Estimates for ideal, clean interfaces

According to ML-predicted r2SCAN+rVV10, F-43m ZnSe(110) on P4/nmm BaHfN2(001) has an interfacial work of separation of 0.6 J/m^2.
At the ML-predicted r2SCAN+rVV10 level, the trigonal Ta2C(10-10)/cubic PbSe(100) interface (remark: this method failed a lab check: work of separation) shows an interfacial work of separation of 3.02 J/m^2.
According to ML-predicted r2SCAN+rVV10, the rhombohedral Ni3Se2(10-11)/cubic VN(100) interface has an interfacial work of separation of 1.13 J/m^2.
At the ML-predicted r2SCAN+rVV10 level, Fd-3m ScNi2(111) on Pm-3m Ti3AlN(111) shows an interfacial work of separation of 4.65 J/m^2.
At the ML-predicted r2SCAN+rVV10 level, the fluorite-type NiSi2(110)/rhombohedral TiNb3O6(10-11) interface (remark: this method failed a lab check: work of separation) shows an interfacial work of separation of 1.19 J/m^2.
According to ML-predicted r2SCAN+rVV10, the rhombohedral CaSnF6(01-12)/chalcopyrite AgGaTe2(101) interface has an interfacial work of separation of 0.29 J/m^2.
According to ML-predicted r2SCAN+rVV10, Pmmn Cu3Al(100) on Fm-3m ZrB12(111) has an interfacial work of separation of 4.13 J/m^2.
According to ML-predicted r2SCAN+rVV10, the hexagonal LiPd(10-11)/trigonal Ti3O(10-10) interface has an interfacial work of separation of 2.69 J/m^2.